Predictions of a model fitted to DFT (not first-principles results).

## S<sub>3</sub>SeZn<sub>4</sub> (space group R3m, rhombohedral), Li-for-Zn substitution, in the growth environment that most promotes this defect
ML-r²SCAN with HSE06 band edges results
remark: further charges may be stable
formation energy (charge -1, Fermi level at VBM): 1.0 eV

## double perovskite Ca<sub>2</sub>O<sub>6</sub>SbSc, Mg-for-Ca substitution, in the growth environment that most promotes this defect
ML-r²SCAN with HSE06 band edges results
remark: further charges may be stable
formation energy (charge -1, Fermi level at VBM): 6.4 eV

## NO<sub>3</sub>PSr<sub>2</sub> (space group Pnma, orthorhombic), C-for-N substitution, in the growth environment that most promotes this defect
ML-r²SCAN with HSE06 band edges results
remark: further charges may be stable
formation energy (charge -1, Fermi level at VBM): 5.2 eV

## Ta7SiSn8Ir4Ru4 (space group C2/c), interstitial H, in the growth that favours it most
ML-r²SCAN with HSE06 band edges results
remark: further charges may be stable
formation energy (charge -1, Fermi level at VBM): 2.5 eV

## Bi<sub>3</sub>Dy<sub>3</sub>PoSe<sub>11</sub> (space group P3m1, trigonal), Fe-for-Dy substitution, in the growth environment that most promotes this defect
ML-r²SCAN+rVV10 with HSE06 band edges results
remark: further charges may be stable
formation energy (charge -1, Fermi level at VBM): 1.5 eV

## S<sub>3</sub>SiTl<sub>2</sub> (space group P-1, triclinic), interstitial H atom, in the growth environment that most promotes this defect
ML-r²SCAN+rVV10 with HSE06 band edges results
remark: further charges may be stable
formation energy (charge -1, Fermi level at VBM): 2.8 eV

## silicon phosphide (space group P6<sub>3</sub>/mmc, hexagonal), Si-on-P antisite defect, in the growth environment that most promotes this defect
ML-r²SCAN with HSE06 band edges results
remark: further charges may be stable
formation energy (charge -1, Fermi level at VBM): 1.7 eV

## PrInO3 (space group Pnma), Mg on Pr's site, in the growth that favours it most
ML-r²SCAN with HSE06 band edges results
remark: further charges may be stable
formation energy (charge -1, Fermi level at VBM): 3.3 eV

## PbS2 (space group P21/c), Pt on Pb's site, in the growth that favours it most
ML-r²SCAN+rVV10 with HSE06 band edges results
remark: further charges may be stable
formation energy (charge -1, Fermi level at VBM): 2.1 eV

## BeGe<sub>2</sub>S<sub>4</sub>Zn (space group I-4, tetragonal), F-for-S substitution, in the growth environment that most promotes this defect
ML-r²SCAN with HSE06 band edges results
remark: further charges may be stable
formation energy (charge -1, Fermi level at VBM): 2.7 eV

## CsS<sub>2</sub>Sc (space group R-3m, rhombohedral), Cs-site vacancy, in the growth environment that most promotes this defect
ML-r²SCAN+rVV10 with HSE06 band edges results
remark: further charges may be stable
formation energy (charge -1, Fermi level at VBM): 1.2 eV

## NASICON-type calcium titanium phosphate, Nb-for-Ti substitution, in the growth environment that most promotes this defect
ML-r²SCAN with HSE06 band edges results
remark: further charges may be stable
formation energy (charge -1, Fermi level at VBM): 6.0 eV

## InSiN3 (space group P-31m), In vacancy, in the growth that favours it most
ML-r²SCAN with HSE06 band edges results
remark: further charges may be stable
formation energy (charge -1, Fermi level at VBM): 6.9 eV

## GeSe<sub>2</sub>Zn (space group R3m, rhombohedral), Zn-site vacancy, in the growth environment that most promotes this defect
ML-r²SCAN+rVV10 with HSE06 band edges results
remark: further charges may be stable
formation energy (charge -1, Fermi level at VBM): 1.1 eV

## AsNaS<sub>2</sub>Sc<sub>2</sub> (space group R3m, rhombohedral), As-on-S antisite defect, in the growth environment that most promotes this defect
ML-r²SCAN+rVV10 with HSE06 band edges results
remark: further charges may be stable
formation energy (charge -1, Fermi level at VBM): 1.0 eV

## F<sub>2</sub>Sr<sub>2</sub>Te (space group I4/mmm, tetragonal), O-for-F substitution, in the growth environment that most promotes this defect
ML-r²SCAN with HSE06 band edges results
remark: further charges may be stable
formation energy (charge -1, Fermi level at VBM): 0.8 eV

## PRhSb (space group P2<sub>1</sub>/c, monoclinic), W-for-P substitution, in the growth environment that most promotes this defect
ML-r²SCAN with HSE06 band edges results
remark: further charges may be stable
formation energy (charge -1, Fermi level at VBM): 3.6 eV

## IrP3 (space group Im-3), C on P's site, in the growth that favours it most
ML-r²SCAN with HSE06 band edges results
remark: further charges may be stable
formation energy (charge -1, Fermi level at VBM): 2.7 eV

## tungsten ditelluride (space group P6<sub>3</sub>/mmc, hexagonal), Sb-for-Te substitution, in the growth environment that most promotes this defect
ML-r²SCAN+rVV10 with HSE06 band edges results
remark: further charges may be stable
formation energy (charge -1, Fermi level at VBM): 1.4 eV

## YScO3 (space group Pnma), Pd on O's site, in the growth that favours it most
ML-r²SCAN with HSE06 band edges results
remark: further charges may be stable
formation energy (charge -1, Fermi level at VBM): 7.5 eV

## CuIn3P2Te2 (space group P-4m2), F on Te's site, in the growth that favours it most
ML-r²SCAN+rVV10 with HSE06 band edges results
remark: further charges may be stable
formation energy (charge -1, Fermi level at VBM): 2.3 eV

## As<sub>2</sub>O<sub>2</sub>Sr (space group P-3m1, trigonal), C-for-As substitution, in the growth environment that most promotes this defect
ML-r²SCAN+rVV10 with HSE06 band edges results
remark: further charges may be stable
formation energy (charge -1, Fermi level at VBM): 4.5 eV

## lanthanum zirconate (space group Fd-3m, cubic), N-for-O substitution, in the growth environment that most promotes this defect
ML-r²SCAN with HSE06 band edges results
remark: further charges may be stable
formation energy (charge -1, Fermi level at VBM): 4.0 eV

## InO<sub>6</sub>Sr<sub>2</sub>Ta (space group C2/m, monoclinic), Co-for-Ta substitution, in the growth environment that most promotes this defect
ML-r²SCAN with HSE06 band edges results
remark: further charges may be stable
formation energy (charge -1, Fermi level at VBM): 3.5 eV